Learned estimates of DFT results for materials that may not exist.

an ML model of the study of adsorption in HSE06+D4 (starting from r2SCAN's structures) predicts that the (101) V2Pd8Zn surface (C2/m, No. 12) has a ΔE_ads of H (HSE06-D4) of -0.79 eV. ML-r2SCAN+rVV10 predicts that In(101) in contact with CoSi2(110) (remark: this method failed a lab check) has an interfacial work of separation of 1.90 J/m². ML-r2SCAN and r2SCAN+rVV10 gives Na2Si2S5 (Cmcm, No. 63) an ε_inf of 3.76. ML-r2SCAN+rVV10 predicts that C16H15F3N2S (P-1, No. 2) has a valence-band hole effective mass of 11.6 m0. ML-r2SCAN with hybrid band edges predicts that amorphous HfScO4 on Ge (remark: a learned potential made the glass; this method failed a lab check) has a conduction band discontinuity (HfScO4 minus Ge) of 2.71 eV. an ML model of the study of adsorption in HSE06 (starting from r2SCAN's structures) predicts that the (001) surface of BiAsO4 (I41/a) has an O adsorption energy (HSE06) of 3.65 eV. ML-r2SCAN+rVV10 with HSE06 band edges predicts that cubic SrSe(100) deposited on rhombohedral BaTiF6(01-12) has a valence band offset of SrSe with respect to BaTiF6 of 5.43 eV. ML-r2SCAN predicts that a dilute Pd solute in Hf (P63/mmc) has a dissolution energy from the elemental solute of -0.31 eV. ML-r2SCAN+rVV10 gives a cubic LaNi2(110)/rutile RuO2(100) junction (remark: this method failed a lab check) an interfacial work of separation of 4.00 J/m². ML-HSE06 gives BaRa2Ir6O18 (Cm, No. 8) an estimated band gap of 0.20 eV. ML-r2SCAN predicts that a neutral vacant O site in K2MgGeO4 (Pmn21, No. 31) (μ_O at the O-rich limit) has a formation energy of 4.29 eV. an ML model of a learned potential predicts that glassy 39.9Sc2O3·44.8SiO2·15.4TiO2 has a ρ of 3.30 g/cm^3. ML-r2SCAN gives the (102) ordered W0.5Mo0.5O3 surface (P-1, No. 2) a H adsorption energy (r2SCAN) of -0.71 eV. ML-r2SCANh gives Zn3Ti4Te3O20 (P2/c) a static dielectric constant ε_0 of 20.5. ML-HSE06+SOC predicts that the InSb0.1875As0.8125/In0.0625Al0.9375As0.375Sb0.625 heterojunction on GaSb(001) (remark: this method failed a lab check) has a conduction band offset of In0.0625Al0.9375As0.375Sb0.625 with respect to InAs0.8125Sb0.1875 of 1.16 eV. ML-r2SCAN+rVV10 gives Fm-3m Al(100) on F-43m ErNiSb(110) (remark: this method failed a lab check) an interfacial work of separation of 2.03 J/m². ML-r2SCAN+U predicts that the (010) Ti2NbNiMoO10 surface (P-1, No. 2) (from the bulk band edges) has an ionization energy of 6.23 eV. ML-r2SCAN gives glassy Si0.75Al0.14Sc0.11O1.141N0.489 (remark: a learned potential made the glass) an E_form of -2.38 eV atom⁻¹. ML-r2SCAN predicts that CuGaTeSe (I212121, No. 24) has an optical dielectric constant calculated with r2SCAN of 10.9. ML-r2SCAN+rVV10 predicts that Zr2U2MnPdSe8 (P-1, No. 2) has an isotopically pure average lattice thermal conductivity at 300 K (r2SCAN, BTE) of 1.08 W/m·K. ML-r2SCAN gives La3TeO7 (Cmcm, No. 63) an enthalpy of formation of -2.91 eV atom⁻¹. ML-r2SCAN with HSE06's shift gives glassy Ca13Te30Se57 (remark: a learned potential made the glass; this method failed a lab check) an estimated Tauc gap energy E_T of 1.02 eV. ML-r2SCAN with HSE06 band edges predicts that the ScZn12/BeTe(001) interface (remark: this method failed a lab check) has an n-SBH of 1.56 eV. ML-r2SCAN+rVV10 with HSE06 band edges predicts that the Pt3Sn(111)/1L h-BN contact (remark: this method failed a lab check) has an n-SBH of 3.64 eV. ML-r2SCAN predicts that the Ga3Ru/amorphous Al2O3 interface (remark: a learned potential made the glass) has a work of adhesion W_ad for rigid separation of 0.75 J/m². ML-r2SCAN with hybrid band edges predicts that amorphous Zr0.9Si0.1O2 on SiGe (remark: a learned potential made the glass; this method failed a lab check) has a conduction band discontinuity (Zr0.9Si0.1O2 minus SiGe) of 1.61 eV. ML-r2SCAN predicts that Pd in the Rh matrix (T = 750 K) has a free energy change per solute atom on segregation from the bulk to grain boundaries of -0.24 eV. ML-r2SCAN+rVV10 with HSE06 band edges predicts that SiO2(101) (P41212) deposited on InSe(0001) (P-6m2) has a valence band offset of SiO2 with respect to InSe of -3.37 eV. ML-r2SCAN predicts that amorphous Zn71Te19Sn10 oxide (remark: a learned potential made the glass) has a total dielectric constant (electronic + ionic) of 14.5. ML-HSE06 predicts that Li2SO4 (P21/c, No. 14) has an estimated band gap of 8.11 eV. ML-r2SCAN with HSE06's shift predicts that glassy (HfO2)0.51(ZrO2)0.3(SiO2)0.19 (remark: a learned potential made the glass; this method failed a lab check) has an estimated Tauc gap energy E_T of 5.41 eV. ML-r2SCAN+U predicts that the (10-2) facet of Mg7Mo8O30(O2) (C2, No. 5) (from the bulk band edges) has an ionization energy of 7.62 eV.